{"formula": "non-crystalline TiO2–Ta2O5 (68.4 mol% TiO2, 31.6 mol% Ta2O5)", "xc": "ML-r2SCAN with HSE06's shift", "remark": "a learned potential made the glass; this method failed a lab check", "estimated Tauc band gap [eV]": 4.2}